At the ML-r²SCAN level, K2GeF6 [C2/c] shows an electronic permittivity of 1.98.
At the ML-HSE06, on the structure from r2SCAN level, GaB3O6 [R-3c] shows an electronic permittivity of 2.80.
According to ML-r2SCAN0, Y2BeO4 (yttrium beryllium oxide) [Pnma] has an electronic permittivity of 3.19.
According to ML-r2SCANh, CdSr3Ti4O12 (cadmium strontium titanium oxide) [I4mm] has an electronic permittivity of 5.25.